Estimates, from a fitted model

Columns: ML-estimated incompressibility [GPa]; ML-estimated θ_D [kelvins]
Te₁.₆Mo₃Sb₅.₄ 111 284
thallium cadmium manganese oxide (Tl₁.₉Cd₀.₁Mn₂O₇) 204 379
Sr₃Nb₆Cd₄P₄O₃₂ 90 411
Mn-Fe-Pt compound Mn₂FePt 138 346
dimolybdenum phosphide 248 443
vanadium silver sulfide (VAgS₂) 82 251
K₂Al₆Ge₃C₄ 95 491
CPd 170 352
LuAu5 137 180
Nb-Ni compound Nb₅.₆₂Ni₇.₃₈ 209 377
Be0.75Ni0.25P2O6 54 564
Ba₉Si₄O₅ 40.2 224
Fe₂.₉₂₅Ca₀.₀₈₁Mg₀.₀₆₉Al₁.₉Si₂.₈₂Ge₀.₁₈O₁₂ 178 708
NdMnAsO₀.₉₆F₀.₀₄ 75 287
Ta3Sb2S2O7F3 46.6 259
Ni₂Mo₃C₀.₇₂N₀.₂₈ 329 502